Machine-learning estimates, not calculations

crystal; theory; remark; W_sep [J/m2]
R-3m RbDyO2(10-14) on C2/c GdNbO4(010); ML-r2SCAN+rVV10; -; 0.99
Pnma NiSi(001) on Pbca HfO2(010); ML-r2SCAN+rVV10; this method failed a lab check: work of separation; 1.72
film of cubic InAs(100) on rhombohedral CuGaO2(01-12); ML-r2SCAN+rVV10; -; 0.78
film of monoclinic Al2O3(100) on SnSe(100) (Pnma); ML-r2SCAN+rVV10; -; 0.33
film of tetragonal AlInP2(112) [zincblende (110)] on monoclinic Ba3As14(010); ML-r2SCAN+rVV10; -; 0.64
film of tetragonal Ta4N5(100) on β′-TaRu(110); ML-r2SCAN+rVV10; -; 3.93
film of CsCl-type HoHg(100) on hexagonal GaN(10-10); ML-r2SCAN+rVV10; this method failed a lab check: work of separation; 2.91
I4/mmm TiH2(101) on P63/mcm Zr5Ge3(10-10); ML-r2SCAN+rVV10; -; 2.69